Estimated by a model fitted to DFT

With surrogate DFT-HSE06, we obtain for the oxygen–nitrogen complex (O_i–N_i) in β-gallium sesquioxide (remark: shallow levels aren't counted) a transition level above valence band (-1/-3) of 3.72 eV.

With estimated DFT-HSE06, we obtain for interstitial Be next to interstitial H in wurtzite GaN (P63mc) (remark: shallow levels aren't counted) a transition level above valence band (+3/+1) of 1.44 eV.

With estimated DFT-HSE06, we obtain for the tungsten–sodium complex (W_Al–Na_Al) in α-aluminum(III) oxide (R-3c, #167) (remark: shallow levels aren't counted) a transition level above valence band (0/-1) of 4.3 eV.

Calculations on the nitrogen–lithium complex (N_i–Li_i) in diamond cubic elemental silicon (Fd-3m, #227) with ML-predicted DFT-HSE06 (remark: shallow levels aren't counted) yield a transition level above valence band (+1/0) of 0.17 eV.

With ML-estimated DFT-HSE06, we obtain for the oxygen–iron complex (O_Si–Fe_Si) in 4H-carborundum (remark: shallow levels aren't counted) a transition level above valence band (-1/-2) of 2.94 eV.

Calculations on the indium–aluminum complex (In_Si–Al_Si) in β-trisilicon tetranitride with ML-predicted DFT-HSE06 (remark: shallow levels aren't counted) yield a transition level above valence band (-1/-2) of 1.53 eV.

With ML-DFT-HSE06, we obtain for the nickel–strontium complex (Ni_i–Sr_In) in bixbyite diindium trioxide (Ia-3, #206) (remark: shallow levels aren't counted) a transition level above valence band (+1/0) of 2.51 eV.

With ML-DFT-HSE06, we obtain for the zinc–germanium complex (Zn_i–Ge_Zn) in wurtzite zinc monoxide (remark: shallow levels aren't counted) a transition level above valence band (+4/+2) of 1.16 eV.

With surrogate DFT-HSE06, we obtain for the vacancy–lithium complex (Vac_Hf–Li_Hf) in hafnium(IV) oxide (HfO2) (Pca21, #29) (remark: shallow levels aren't counted) a transition level above valence band (-5/-7) of 2.65 eV.

Calculations on S on F's site next to interstitial Cr in CaF2 (Fm-3m) with ML-predicted DFT-HSE06 (remark: shallow levels aren't counted) yield a transition level above valence band (+3/+2) of 2.61 eV.

Calculations on the zirconium–sodium complex (Zr_La–Na_La) in hexagonal lanthanum sesquioxide with estimated DFT-HSE06 (remark: shallow levels aren't counted) yield a transition level above valence band (+1/-1) of 1.13 eV.

With ML-DFT-HSE06, we obtain for Mg on C's site next to interstitial Co in C (Fd-3m) (remark: shallow levels aren't counted) a transition level above valence band (0/-1) of 2.45 eV.